Wherever a method is named below, the value is a machine-learned estimate of what it would give, not a calculation or measurement. Some random noise has been added.

Note on a complex of an adsorbed O atom and the Pt adatom at nearest-neighbour separation in single-layer WSe2: association energy (energy released on pairing, with all species neutral) with estimated HSE06 is about 1.9 eV.
Result for substitutional Zn at the boundary between Ge(110) and a film of Cu (remark: an idealized interface), estimated r2SCAN level, interfacial segregation energy (energy at the preferred interface site, taking the semiconductor interior as zero): about -0.6 eV.
Within estimated HSE06, the pair stabilization energy (energy saved by combining two neutral defects into a neutral complex) for a pair of adjacent defects in single-layer WSe2 comprising the Sn_W substitutional defect and the Ru adatom comes to 2.9 eV.
Q: What is the estimated r2SCAN relaxed separation work for the interface between K(110) and Ta-terminated tungsten carbide-type TaN(0001) containing Ti at an areal density of 5.0 nm^-2 (remark: not checked against measurements)? A: 0.5 J m⁻².
With the estimated r2SCAN functional, the dopant segregation energy (positive if the dopant prefers the semiconductor interior to every interface site) for the Hf3Ge2/Si(100) heterointerface hosting Ge occupying one Si site (remark: an idealized interface) works out to -0.1 eV.
The value we adopt for the estimated HSE06 Eb for neutral pair from neutral constituents (> 0 is attractive) of Mg on Si's site next to Na on Ge's site in zinc-blende SiGe (F-43m, an ordered alloy) is 2.2 eV.
[estimated r2SCAN] The solute segregation energy (energy with the dopant at its preferred interface site less that with it in the semiconductor) for a single Ag interstitial at the interface between NiSi2 (fluorite type) and Ge(110) (remark: an idealized interface) is -1.0 eV.
Estimated HSE06 | Br on N's site next to Zn on Al's site in wurtzite AlN (P63mc) | E$_{b}$ (neutral defects, positive means attraction) | 5.65 eV
